Q: What does ML-HSE06 + SOC give for the In0.3125Al0.3125Ga0.375P–Zn0.6875Cd0.3125S0.625Se0.375 heterointerface, (001) orientation, at the in-plane lattice constant of Al0.5625Ga0.4375P (remark: this method failed a lab check)?
A: The conduction band lineup (Zn0.6875Cd0.3125S0.625Se0.375 measured from In0.3125Al0.3125Ga0.375P) is -0.20 eV.

Task: estimate the ML-r2SCAN+rVV10 result for AgNa2AsSe4 (I-4, no. 82).
Answer: effective mass of electrons 0.61 m_0

Q: What does ML-r2SCAN+rVV10 give for VCu2Te2 (R-3m, no. 166)?
A: The effective mass of electrons is 1.77 m_0.

Task: estimate the ML-r2SCAN+rVV10 result for La2MnInSe5 (Cmc21).
Answer: bulk modulus 57 GPa

Task: estimate the ML-HSE06 result for the (31-2) surface plane of Cu3Cr2Y5O10 (Cm, no. 8) (from the bulk band edges).
Answer: ionization potential 4.31 eV

Task: estimate the ML model of a dielectric-dependent hybrid + SOC result for the LaAlO3–NaNbO3 heterointerface, (001) orientation, at the in-plane lattice constant of NaNbO3 (remark: this method failed a lab check).
Answer: conduction band lineup (NaNbO3 measured from LaAlO3) -2.08 eV

Task: estimate the ML-r2SCAN result for the neutral Ti vacancy (V_Ti) in Fe8Mn5Ti18Ge9 (Pmma, no. 51) (Ti-rich).
Answer: formation energy E_f 0.66 eV

Q: What does ML-r2SCAN with HSE06 band edges give for Sc5Si3 in contact with Si(001), with B segregation (remark: this method failed a lab check)?
A: The φ_Bn is 0.19 eV.

Q: What does ML-r2SCAN give for the neutral O vacancy (V_O) in OsCo3O8 (Immm, no. 71) (O-rich)?
A: The formation energy E_f is 2.34 eV.

Task: estimate the ML-r2SCAN+rVV10 with HSE06 band edges result for a LiBr(110)/InPO4(112) heterostructure.
Answer: valence band lineup (LiBr measured from InPO4) 1.38 eV

Task: estimate the ML-r2SCAN result for WTi6Sc2N9 (R3m, no. 160).
Answer: G 188 GPa

Q: What does ML-r2SCAN with HSE06 band edges give for interstitial Ag (Ag_i) in Zn4P6N12S (I-43m, no. 217) (in the growth that favours it most) (remark: further charges may be stable)?
A: The E_form (E_F at midgap) is 4.13 eV.

Q: What does ML-r2SCAN give for the (100) surface plane of Ti2TlH2F11 (P-1, no. 2)?
A: The surface energy is 0.12 J/m^2.

Task: estimate the ML-PBEsol result for ordered Zr0.5Ti0.5Si (Pmn21, no. 31).
Answer: G 100 GPa

Q: What does ML-r2SCAN+U+rVV10 give for CuFeI2Cl2 (C2)?
A: The m_h* is 3.4 m_0.

Task: estimate the ML model of a dielectric-dependent hybrid + SOC result for KTa0.75Sb0.25O3/KTaO3 on NdGaO3(001) (remark: this method failed a lab check).
Answer: valence band lineup (KTa0.75Sb0.25O3 measured from KTaO3) -0.23 eV

Q: What does ML-r2SCAN give for PbPt2SnTa2Sr2O14 (I-4, no. 82)?
A: The static dielectric constant ε_0 is 39.4.

Q: What does ML-r2SCAN+rVV10 with HSE06 band edges give for Re(0001) on ZnGa2O4(001) (spinel structure)?
A: The φ_Bn is 0.96 eV.

Q: What does ML-r2SCAN+rVV10 give for Ru(0001) on top of ThH2-type Pt2Si(112) (remark: this method failed a lab check)?
A: The interfacial work of separation is 4.04 J/m^2.

Q: What does ML-r2SCANh give for Zr2Cs4Ge3O12 (C2, no. 5) (remark: without LO-TO splitting)?
A: The highest-frequency Γ mode without LO–TO splitting is 868 cm^-1.

Task: estimate the ML-r2SCAN result for Au2Ag3Zn2 (C2/m).
Answer: unscreened plasma frequency 7.63 eV

Task: estimate the ML-r2SCAN with hybrid band edges result for the a-Tm0.7Al0.3O0.91N0.39/Si insulator-semiconductor interface (remark: a learned potential made the glass; this method failed a lab check; 4f levels left out).
Answer: electron barrier height 1.36 eV

Q: What does ML-r2SCAN give for amorphous Al14.1Ta11Ti7.6Mg1.7O65.6 (remark: a learned potential made the glass)?
A: The static dielectric constant is 15.1.

Q: What does ML-r2SCAN+rVV10 give for bilayer Pt2NbTe2 (remark: this method failed a lab check)?
A: The work of adhesion is 0.407 J/m^2.

Q: What does ML-r2SCAN give for RbHoO2 (I41/amd)?
A: The r2SCAN high-frequency relative permittivity is 3.50.

Q: What does ML-r2SCAN+rVV10 give for Sn6H6Li2O6 (C2/m, no. 12) (remark: without LO-TO splitting)?
A: The highest-frequency Γ mode without LO–TO splitting is 3036 cm^-1.

Q: What does ML-r2SCAN give for the (01-12) surface plane of KIn11Hf2La14O42 (R-3, no. 148)?
A: The surface energy is 1.11 J/m^2.

Q: What does an ML model of the study of a defect (r2SCAN, against HSE06's band edges) give for Ga substituting for Ge (Ga_Ge) in Ag6GeO8S (I41/amd, no. 141) (remark: further charges may be stable)?
A: The defect formation energy for a midgap Fermi level, minimized over the allowed atomic chemical potentials is 1.12 eV.

Q: What does ML-PBEsol give for the (102) surface plane of MoNbN (P4/nmm, no. 129)?
A: The surface energy is 2.76 J/m^2.

Task: estimate the ML-RPBE result for the (112) surface plane of AuMnTiP (Pmm2, no. 25).
Answer: DFT-RPBE adsorption energy E_ads of H -0.41 eV

Task: estimate the ML-r2SCAN result for Cr and Ga on each other's sites in Cr3Ga (P63/mmc) (charge: 0).
Answer: ΔE for site exchange of a nearby atom pair 1.30 eV

Task: estimate the ML-r2SCAN result for TaCO4 (I-4, no. 82) (remark: without LO-TO splitting).
Answer: highest-frequency Γ mode without LO–TO splitting 1463 cm^-1